# Values estimated by a neural network for materials that may not exist

With ML-r²SCAN with HSE06 band edges, we obtain for Te on N's site in Sc3AlN4 [Cm] (remark: further charges may be stable) a transition level above valence band (+1/0) of 3.02 eV.

Calculations on Ba on Ag's site in Ag2InAlO4 [P-3m1] with ML-r²SCAN with HSE06 band edges (remark: further charges may be stable) yield a transition level above valence band (+1/0) of 2.02 eV.

With ML-DD-RSH-CAM, we obtain for the point defect V_As in K4SrMg6Ge3As10 [R-3] (remark: further charges may be stable) a transition level above valence band (+1/0) of 1.30 eV.

Calculations on Ba on Cs's site in CsCuAl2S4 [Ima2] with ML-r²SCAN with HSE06 band edges (remark: further charges may be stable) yield a transition level above valence band (+1/0) of 3.04 eV.

Calculations on interstitial H in AlPO4 [P3121] with ML-r²SCAN with HSE06 band edges (remark: further charges may be stable) yield a transition level above valence band (+1/0) of 4.68 eV.

Calculations on Cr on Mg's site in Ba2MgGe2O7 [P-421m] with ML-r²SCAN with HSE06 band edges (remark: further charges may be stable) yield a transition level above valence band (+1/0) of 4.01 eV.

With ML-r²SCAN with HSE06 band edges, we obtain for the point defect Mo_V in bismuth orthovanadate [I41/amd] (remark: further charges may be stable) a transition level above valence band (+1/0) of 3.07 eV.

Calculations on the point defect Si_Al in GaAl3As4 [P-43m] with ML-r²SCAN with HSE06 band edges (remark: further charges may be stable) yield a transition level above valence band (+1/0) of 1.89 eV.

With ML-r²SCAN+rVV10 with HSE06 band edges, we obtain for the point defect H_i in Hf2ZrS6 [C2/m] (remark: further charges may be stable) a transition level above valence band (+1/0) of 1.65 eV.

With ML-DFT-HSE06, we obtain for the point defect Te_Cd in ZnCdTe2 [R3m] (remark: further charges may be stable) a transition level above valence band (+1/0) of 0.43 eV.

Calculations on the point defect Ba_i in BaMg5As4 [P-3m1] with ML-r²SCAN with HSE06 band edges (remark: further charges may be stable) yield a transition level above valence band (+1/0) of 1.38 eV.

With ML-DFT-HSE06, we obtain for F on O's site in Sc2O3 [Ia-3] (remark: further charges may be stable) a transition level above valence band (+1/0) of 5.20 eV.

Calculations on the point defect F_O in Mg4Si7O18 [Cccm] with ML-DFT-HSE06 (remark: further charges may be stable) yield a transition level above valence band (+1/0) of 5.19 eV.

With ML-DD-RSH-CAM, we obtain for the point defect F_i in sodium hexafluorophosphate [R-3] (remark: further charges may be stable) a transition level above valence band (+1/0) of 3.35 eV.

Calculations on the point defect Dy_Na in NaDySe2 [R-3m] with ML-DFT-HSE06 (remark: further charges may be stable; 4f levels left out) yield a transition level above valence band (+1/0) of 2.66 eV.

With ML-DD-RSH-CAM, we obtain for the point defect Y_Ba in barium yttrium oxide [P-1] (remark: further charges may be stable) a transition level above valence band (+1/0) of 5.80 eV.

Calculations on the point defect P_Si in MnGaSi [I4mm] with ML-DFT-HSE06 (remark: further charges may be stable) yield a transition level above valence band (+1/0) of 1.45 eV.

With ML-DFT-HSE06, we obtain for the point defect Nb_Hf in HfSnS3 [Pnma] (remark: further charges may be stable) a transition level above valence band (+1/0) of 0.75 eV.

Calculations on the point defect S_F in CsRb(BF4)2 [R-3m] with ML-DFT-HSE06 (remark: further charges may be stable) yield a transition level above valence band (+1/0) of 3.69 eV.

With ML-r²SCAN with HSE06 band edges, we obtain for interstitial Al in Al2GeO5 [P-1] (remark: further charges may be stable) a transition level above valence band (+1/0) of 5.79 eV.

With ML-DD-RSH-CAM, we obtain for Sb on Sn's site in SnTa2O6 [C2/c] (remark: further charges may be stable) a transition level above valence band (+1/0) of 2.92 eV.

Calculations on the point defect Li_i in trititanium tetranitride [Pnma] with ML-r²SCAN with HSE06 band edges (remark: further charges may be stable) yield a transition level above valence band (+1/0) of 1.72 eV.

With ML-DFT-HSE06, we obtain for the point defect P_i in Pr3SbTe4P2S8 [Cmce] (remark: further charges may be stable; 4f levels left out) a transition level above valence band (+1/0) of 0.88 eV.

With ML-r²SCAN with HSE06 band edges, we obtain for the point defect N_O in tribarium silicate [I4/mcm] (remark: further charges may be stable) a transition level above valence band (+1/0) of 0.57 eV.